Formula & Space group & Case & Method & Remark & Result \\
\hline
Ni & Fm-3m & dilute Ta solute & ML-DFT-r2SCAN & - & E$_{sol}$ relative to the pure solute element -0.98 eV \\
RbAlSeS & Cc & - & ML-DFT-r2SCAN & - & electronic part of the relative permittivity at the r²SCAN level 3.70 \\
NaLiMnBr4 & Imma & Li migration by the vacancy mechanism, charge: 1, path: the easiest & ML-HSE06 on a learned potential's paths & - & diffusion energy barrier 0.19 eV \\
Pd$_{3}$Mg$_{4}$Li$_{10}$Ba$_{2}$ & P4/mmm & (001) surface & ML-DFT-r2SCAN & - & vacuum work function 2.28 eV \\
ZnCd$_{2}$Te$_{2}$Se & Cm & - & ML-GW (G0W0 from r2SCAN) & - & predicted bandgap energy 1.89 eV \\
C$_{4}$H$_{4}$ClNOS & P2$_{1}$/c & - & ML-r2SCAN+rVV10 & - & electron effective mass m* 4.7 m_0 \\
1L ZrNCl contacted by IrO$_{2}$(110) & - & - & ML-r2SCAN+rVV10 with HSE06 band edges & this method failed a lab check & n-SBH 1.24 eV \\
Na4Y2Sc2I2O15 & I-4 & - & ML-DFT-r2SCAN & - & high-frequency relative permittivity 3.66 \\